- Na4SrTi4NiO12 (I4/mmm): ML-PBEsol heat of formation -2.6 eV/atom